# Output of a DFT surrogate for materials that may not exist (not simulated directly)

ML-r2SCAN run on RbGdHfO4 (space group Pnnm) finished: estimated min. direct gap (incl. SOC) = 4.1 eV
ML-r2SCAN+rVV10 run on Ca3MnSe4 (space group P6_3/mmc) finished: Debye temperature = 315 K
ML-r2SCAN run on GaCrAl2 (space group I4/mmm) finished: luminous transmittance T_lum for a 10 nm thin film = 14 %
ML-r2SCAN run on Ir3PdGa4 (space group P4/mmm) finished: L* (CIELAB colour) = 74
ML-r2SCAN shifted to the HSE06 gap + spin-orbit coupling run on Rb2LiTlCl6 (space group I-4) finished: RI at 589 nm (along c) = 1.9
ML-r2SCAN run on Sr2MgPd4S3 (space group P-4m2) finished: ε2 at 633 nm = 10
ML-r2SCAN+rVV10 run on SrGeAs2 (space group I-42d), at 300 K finished: lattice thermal conductivity κL = 0.8 W m-1 K-1
ML-r2SCAN shifted to the HSE06 gap run on K5IO6 (space group C2/m) finished: refractive index extrapolated to infinite wavelength = 1.7
ML-r2SCAN + spin-orbit coupling run on C18H24Sb2Te4Pd (space group P-3) finished: spin-splitting parameter α of the valence band = 0.000 eV Å
ML-r2SCAN run on Ce2GaGe7Rh12 (space group P-6m2) finished: max. plasma freq. = 2.4 eV
ML-r2SCAN+rVV10 run on Pbcn AlTaO4(010) on C2/m Ga2O3(100) finished: shortest nearest-neighbour distance across the interface = 1.9 Å
ML-r2SCAN run on Ni2MnMg (space group P4/mmm) finished: bulk modulus −V(∂P/∂V) = 118 GPa
ML-r2SCAN run on U2SbN2 (space group I4/mmm) finished: density of states at the Fermi energy = 0.46 per eV per atom
ML-r2SCAN run on FeGaCa5Ge8 (space group Ama2) finished: dip reflectivity R_dip = 45 %
ML-r2SCAN+rVV10 run on Ni3Se2(10-11)/Cu(100), coincidence cell 2 finished: contact potential difference = 0.0 eV
ML-r2SCAN run on Cu3NiSn7 (space group Amm2) finished: luminous transmittance T_lum for a 10 nm thin film = 15 %
ML-r2SCAN run on Fe2YGe2C (space group P4/mmm) finished: Weiss temperature θW = 63 K
ML-r2SCAN+U run on CrYF6 (space group Fm-3m) finished: energy separation to the next valence band of the same spin = 0.01 eV
ML-r2SCAN run on CuCo3Ta2Sc2Mg (space group P1) finished: real relative permittivity (n² − k²) at 633 nm = 5
ML-r2SCAN run on EuIn4Te8Pt2 (space group C2/m) finished: interband imaginary permittivity ε″ at 1 eV = 5.5
ML-r2SCAN run on Au4Rh2Ga3Ce6 (space group P-1) finished: interband imaginary permittivity ε″ at 1.5 eV = 26
ML-r2SCAN run on Hf2PdPt (space group P2_1) finished: absorption cross section per unit volume of a small sphere in water from 400 to 700 nm = 16 μm²/μm³
ML-r2SCAN run on Th4CoW3 (space group Pmm2) finished: atomic volume = 23 Å3/atom
ML-r2SCAN+U run on Mn4LiK11O16 (space group I4/mcm) finished: first-moment Debye temperature = 557 K
ML-r2SCAN run on Ga7NiLa2 (space group P4mm) finished: max. plasma freq. = 3.7 eV
ML-r2SCAN run on SrMg8Ga2SiRh2 (space group P4mm) finished: reflectivity for light of wavelength 450 nm = 56 %
ML-r2SCAN run on V2Y2NaSe5S2 (space group P4/mmm) finished: spin polarization at EF = 83 %
ML-r2SCAN run on Mg4Cu2GaAl (space group P3m1) finished: absorption cross section per unit volume of a small sphere in water from 400 to 700 nm = 10 μm²/μm³
ML-r2SCAN+U and HSE06 run on Co2Ti3SbP6O24 (space group P1) finished: IR intensity of the most intense mode = 4656 km/mol
ML-r2SCAN+rVV10 run on GaInAg2Te4 (space group I-4) finished: vib. free energy (100 K) = 10 meV per atom
ML-r2SCAN run on ZrSc9Ga8Cu2Rh4 (space group C2/m) finished: atomization energy per atom = 4.7 eV per atom
ML-r2SCAN shifted to the HSE06 gap run on TaScMg2N4 (space group P2/m) finished: direct absorption edge (α = 10 μm⁻¹) = 2.9 eV